ML-r2SCAN+U and HSE06 predicts that Cd3V2O8 (space group Cmce) has a total (electronic + ionic) dielectric constant of 11.